Machine-learning estimates for known or invented materials (not simulated directly).

When MgP6N12H4 in Cmce is calculated with ML-r2SCAN, the clamped-ion permittivity ε<sub>∞</sub> computed with the r2SCAN functional is 3.74.
We ran ML-r2SCAN on Sr2Ag4ZnGa3 in P-4m2 and found that its bulk modulus is 62 GPa.
When ordered BSe<sub>0.9375</sub>S<sub>0.0625</sub> in Cm, #8 is calculated with ML-r2SCAN, the clamped-ion permittivity ε<sub>∞</sub> computed with the r2SCAN functional is 6.65.
When CoPO4 in Pnma is calculated with ML-r²SCAN+U (remark: without LO-TO splitting), the top zone-centre optical mode is 1156 cm^-1.
When Fm-3m TiN(100) on Pnma LaScO3(100) is calculated with ML-r²SCAN+rVV10 with HSE06 band edges (remark: this method failed a lab check), the Schottky barrier height for electrons is 1.66 eV.
We ran ML-r2SCAN on TiTa<sub>6</sub>Mo<sub>2</sub> in C2/m, #12 and found that its plasma frequency ω<sub>p</sub> is 5.00 eV.
We ran ML-r²SCAN+rVV10 on Ca<sub>2</sub>ZnZrO<sub>5</sub> in Pnma, #62 and found that its bulk modulus is 133 GPa.
We ran ML-r²SCAN+rVV10 on a fcc Pd(100)/zircon-type HfSiO<sub>4</sub>(100) junction (remark: this method failed a lab check) and found that its interfacial work of separation is 1.12 J/m2.